Formula & Space group & Functional & Interband ε2 (3 eV) \\
\hline
B1 Co2 Pd1 & Cmcm & ML-r²SCAN & 12.5 \\
Ca2 In1 Mg1 & Fm-3m & ML-r²SCAN & 6.60 \\
As1 Ga2 S4 & Imma & ML-r²SCAN+rVV10 & 7.64 \\
Ce1 Cu2 Zn1 & F-43m & ML-r²SCAN & 10.2 \\
Ti3Mn12VSb16 & P42/mmc & ML-r²SCAN & 14.5 \\
Cu3 Ge1 O4 & Pmn2$_{1}$ & ML-r²SCAN & 1.09 \\
ZrNi4P2 & P42/mnm & ML-r²SCAN & 11.9 \\
Ca6Pt2Ga & Immm & ML-r²SCAN & 4.56 \\
Cu23 Ga3 O15 Sc3 & R3m & ML-r²SCAN & 6.20 \\
Al6 Bi1 Ca1 & P4/mmm & ML-r²SCAN & 19.5 \\
YPt12Al3 & P4/mmm & ML-r²SCAN & 18.4 \\
La3Zr3SbRh2 & I4/mmm & ML-r²SCAN & 14.4 \\
Al6 Cu4 Hf2 Rh2 Sc3 Zr1 & Amm2 & ML-r²SCAN & 12.6 \\
Hf3 Pt1 & Immm & ML-r²SCAN & 12.8 \\
Ba1 Ca1 Ni1 Si2 & P4/mmm & ML-r²SCAN & 9.8 \\
Au7 Si1 Sr2 & P-4m2 & ML-r²SCAN & 7.23 \\